These calculated values have been blurred a little, so none is exact.

The table lists the approximate r2SCAN E_m in the (0 0 1) plane for La migration by the vacancy mechanism in GaN (P63mc, wurtzite, on Ga's site, paired with a vacancy of Ga, charge -3) as 2.68 eV.
Modelling F migration by the interstitial mechanism in BAs (F-43m, zinc-blende, charge -1) with approximate r2SCAN, one finds that the three-dimensional migration energy is about 0.07 eV.
For reference, the approximate HSE06 E_m along [0 0 1] for Pd migration by the interstitial mechanism in HfSiO4 (I41/amd, zircon-type, charge +2) is about 1.10 eV.
Note that the approximate r2SCAN three-dimensional migration energy for diffusion of the S_P-V_P complex in GaP (2- charge state) is about 2.9 eV.
With the approximate r2SCAN functional, the E_m along [0 0 1] for gold diffusing interstitially in TiO2 (P4_2/mnm, rutile, 1+ charge state) works out to about 0.50 eV.
The approximate r2SCAN data give the E_m in the (0 0 1) plane for W migration by the interstitial mechanism in BeO (P63mc, wurtzite, charge +2, unpaired electrons: 2) as about 2.0 eV.
Going by approximate HSE06, the E_m along [0 1 0] for platinum diffusing interstitially in YF3 (Pnma, orthorhombic, 2+ charge state) should be 1.75 eV.
If approximate r2SCAN is used for calcium diffusing interstitially in La2O3 (P-3m1, hexagonal, 2+ charge state), the resulting E_m in the (0 0 1) plane is 1.41 eV.
Method: approximate HSE06; property: three-dimensional migration energy; structure: boron diffusing interstitially in ordered Si0.5Ge0.5 (F-43m, ordered zinc-blende, 1- charge state); value: about 1.10 eV.
Applied to diffusion of the F_O-V_O complex in SnO2 (P4_2/mnm, rutile, 1+ charge state) (remark: The lowest form has the vacancy as far from the guest as the definition allows, so they may repel, and be kept together only by the definition; In r2SCAN, at the highest saddle, a mostly filled level lies 0.13 eV above the host's conduction edge, so with that method's gap the defect may not hold this charge there), approximate HSE06 gives the three-dimensional migration energy as about 2.67 eV.
With exchange and correlation described by approximate r2SCAN, the three-dimensional migration energy for magnesium diffusing interstitially in Y2O3 (Ia-3, bixbyite, 2+ charge state) is 0.8 eV.
The table lists the approximate r2SCAN E_m in the (0 0 1) plane for chlorine diffusing interstitially in WSe2 (P6_3/mmc, bulk 2H, 1- charge state) (remark: r2SCAN's barrier changed by -0.29 eV from the smaller supercell to the larger, so it may not be converged in the cell's size) as 1.71 eV.
Approximate r2SCAN puts the E_m in the (0 0 1) plane for nitrogen diffusing interstitially in TiO2 (I4_1/amd, anatase, 1- charge state) at about 1.8 eV.
We consider gold diffusing interstitially in ZnO (1+ charge state), for which the approximate r2SCAN three-dimensional migration energy is about 1.2 eV.
The value we adopt for the approximate r2SCAN E_m in the (0 0 1) plane of copper diffusing interstitially in WS2 (P6_3/mmc, bulk 2H, 1+ charge state) is about 0.5 eV.
We report the approximate HSE06 E_m along [0 1 0] for vanadium diffusing interstitially in Al2O3 (C2/m, θ-phase, 2+ charge state, unpaired electrons: 3) (remark: r2SCAN's barrier changed by +0.36 eV from the smaller supercell to the larger, so it may not be converged in the cell's size; By the program's test, r2SCAN's top is a crossing of two electronic states, and not a smooth saddle) as 0.84 eV.
Using approximate HSE06, we find that the three-dimensional migration energy for F migration by the interstitial mechanism in LaAlO3 (R-3c, rhombohedral, charge -1) is about 0.44 eV.
